* Co/c-BN(110) contact: ML-r2SCAN with HSE06 band edges (remark: this method failed a lab check) electron barrier 3.08 eV
* Ni2Si on 4H-SiC(000-1): ML-r2SCAN with HSE06 band edges (remark: this method failed a lab check) electron barrier 1.27 eV
* CuTe/c-BN(001) contact: ML-r2SCAN with HSE06 band edges (remark: this method failed a lab check) electron barrier 3.40 eV
* NiBi2 on SiGe(110): ML-r2SCAN with HSE06 band edges (remark: this method failed a lab check) electron barrier 0.75 eV
* Zr2Pd/O-terminated diamond(110) contact: ML-r2SCAN with HSE06 band edges (remark: this method failed a lab check) electron barrier 3.18 eV
* CuGa2/c-BN(001) contact: ML-r2SCAN with HSE06 band edges (remark: this method failed a lab check) electron barrier 3.14 eV
* Co2Si/ZnO(000-1) contact: ML-r2SCAN with HSE06 band edges (remark: this method failed a lab check) electron barrier -0.11 eV
* Nb3Ir on Si(001): ML-r2SCAN with HSE06 band edges (remark: this method failed a lab check) electron barrier 0.40 eV
* BeAu on GaN(0001): ML-r2SCAN with HSE06 band edges (remark: this method failed a lab check) electron barrier 0.65 eV
* Mo5Si3 on ZnO(000-1): ML-r2SCAN with HSE06 band edges (remark: this method failed a lab check) electron barrier -0.08 eV
* TaCr2/GaP(100) contact: ML-r2SCAN with HSE06 band edges (remark: this method failed a lab check) electron barrier 1.12 eV
* Nb5Si3/4H-SiC(000-1) contact: ML-r2SCAN with HSE06 band edges (remark: this method failed a lab check) electron barrier 1.45 eV